## Sc$_7$CoO$_{12}$(11$\bar{1}$) slab in C2/c
ML-r2SCAN results
ionization potential: 5.5 eV

## NaZnBiMoO$_6$(20$\bar{1}$) slab in P2$_1$
ML-r2SCAN results
ionization potential: 6.1 eV

## GaHfF$_5$(22$\bar{1}$) slab in C2/c
ML-r2SCAN results
ionization potential: 6.8 eV

## Rb8ZrTi3Te12 in P21/c, (102) surface
ML-r2SCAN results
ionization potential: 4.0 eV

## VBe$_{16}$Ge$_{15}$As$_{32}$(110) slab in P$\bar{4}$
ML-r2SCAN results
ionization potential: 5.1 eV

## TlLaTeSe in F-43m, (100) surface
ML-r²SCAN+rVV10 results
ionization potential: 4.6 eV

## CdFeSe$_2$(102) slab in Pmc2$_1$
ML-r2SCAN results
ionization potential: 5.2 eV

## AlVO4 in C2221, (010) surface
ML-r²SCAN+U results
ionization potential: 8.4 eV

## Ac$_2$AgVO$_6$(0001) slab in R32
ML-r2SCAN results
ionization potential: 4.4 eV

## Ac$_8$MnSc$_7$O$_{24}$(201) slab in P$\bar{1}$
ML-r2SCAN results
ionization potential: 4.5 eV

## KLuO$_2$(0001) slab in P6$_3$/mmc
ML-r²SCAN+rVV10 results
ionization potential: 1.7 eV

## Be$_4$SiN$_4$(100) slab in P$\bar{4}$3m
ML-r2SCAN results
ionization potential: 5.0 eV

## Sr2YAg5S6 in C2/m, (100) surface
ML-r2SCAN results
ionization potential: 5.0 eV

## ZnSnO$_3$(110) slab in C2/c
ML-r²SCAN+U+rVV10 results
ionization potential: 7.2 eV

## Cs2LiVS4 in Fddd, (011) surface
ML-r²SCAN+rVV10 results
ionization potential: 4.7 eV

## LiIrNbO5 in P-1, (100) surface
ML-r²SCAN+rVV10 results
ionization potential: 5.2 eV

## Ga2AuInTe4 in I-42m, (102) surface
ML-r2SCAN results
ionization potential: 5.1 eV

## SrBe$_2$P$_2$(10$\bar{1}$1) slab in P$\bar{3}$m1
ML-r2SCAN results
ionization potential: 3.6 eV

## Ta2Mo2O11 in C2, (22-1) surface
ML-r2SCAN results
ionization potential: 7.8 eV

## K$_2$Mg$_2$(SeO$_4$)$_3$(100) slab in P2$_1$3
ML-r2SCAN results
ionization potential: 6.8 eV

## ReAs$_4$(010) slab in Cc
ML-r2SCAN results
ionization potential: 5.0 eV

## LiAl3O3(OH)5·5H2O in P-1, (100) surface
ML-r²SCAN+rVV10 results
ionization potential: 5.8 eV

## ScTh$_3$P$_2$O$_3$N(011) slab in Imm2
ML-r2SCAN results
ionization potential: 4.1 eV

## MgBi$_2$(100) slab in Pna2$_1$
ML-r2SCAN results
ionization potential: 4.5 eV

## Y$_3$AuS$_6$(11$\bar{4}$) slab in P$\bar{1}$
ML-r²SCAN+rVV10 results
ionization potential: 6.1 eV

## BaCaY2F10 in Cc, (010) surface
ML-r²SCAN+rVV10 results
ionization potential: 8.6 eV

## Ba$_2$GeO$_4$(001) slab in P2$_1$/m
ML-r2SCAN results
ionization potential: 4.3 eV

## BaGd$_2$Se$_4$(111) slab in P2/m
ML-r2SCAN results
ionization potential: 5.2 eV

## Cs$_4$Cu$_3$F$_{10}$(111) slab in I4/mmm
ML-r2SCAN results
ionization potential: 4.8 eV

## KCaLaH6 in P-6, (11-21) surface
ML-r2SCAN results
ionization potential: 4.9 eV

## RaH2 in Fm-3m, (211) surface
ML-r2SCAN results
ionization potential: 4.0 eV

## Sn2TaO6 in P-3, (10-10) surface
ML-r2SCAN results
ionization potential: 6.0 eV